These calculated values have been blurred a little, so none is exact

ferroelectric orthorhombic HfO2, N_O–Y_Hf | approximate HSE06 (remark: N_O–Y_Hf(+4) has rearranged away from the named sites; N_O–Y_Hf(+4) may not be converged; the host may rearrange around N_O(+5); N_O(+5) may not be converged) | association energy for N_O⁵⁺ + Y_Hf⁻ ⇌ (N_O–Y_Hf)⁴⁺ (positive if bound) 1.17 eV
hexagonal GaN, In_Ga–Mn_Ga | approximate HSE06 | association energy for neutral pair from neutral constituents (positive if bound) 0.29 eV